CaGe3 (space group #139) by ML-r2SCAN -> ω_p 5.3 eV